# Learned estimates of DFT results

With ML-r²SCAN with HSE06 band edges, we obtain for ScB12 on a Si(001) substrate (remark: this method failed a lab check) an electron barrier of 0.33 eV.

With ML-r²SCAN with HSE06 band edges, we obtain for YRh5 on a N-terminated diamond(001) substrate (remark: this method failed a lab check) an electron barrier of 3.33 eV.

Calculations on Er5Ga3 on a SiGe(110) substrate with ML-r²SCAN with HSE06 band edges (remark: this method failed a lab check; 4f levels left out) yield an electron barrier of 0.54 eV.

Calculations on ScRh3 on a BAs(001) substrate with ML-r²SCAN with HSE06 band edges (remark: this method failed a lab check) yield an electron barrier of 1.22 eV.

With ML-r²SCAN with HSE06 band edges, we obtain for Ti5Ge3 on a β-Ga2O3(100) substrate (remark: this method failed a lab check) an electron barrier of 0.16 eV.

With ML-r²SCAN with HSE06 band edges, we obtain for YZn12 on a 6H-SiC(000-1) substrate (remark: this method failed a lab check) an electron barrier of 2.40 eV.

With ML-r²SCAN with HSE06 band edges, we obtain for TiPdGe on a Si(111) substrate (remark: this method failed a lab check) an electron barrier of 0.43 eV.

With ML-r²SCAN with HSE06 band edges, we obtain for MoB on an AlGaN2(10-10) substrate (remark: this method failed a lab check) an electron barrier of 1.84 eV.

Calculations on NiZn on GaAs(110) with ML-r²SCAN with HSE06 band edges (remark: this method failed a lab check) yield an electron barrier of 0.58 eV.

Calculations on Hf4CuSi4 on an In2AsP(110) substrate with ML-r²SCAN with HSE06 band edges (remark: this method failed a lab check) yield an electron barrier of -0.12 eV.

With ML-r²SCAN with HSE06 band edges, we obtain for MoRh3 on a ZnS(110) substrate (remark: this method failed a lab check) an electron barrier of 1.36 eV.

Calculations on TiS on c-BN(001) with ML-r²SCAN with HSE06 band edges (remark: this method failed a lab check) yield an electron barrier of 3.22 eV.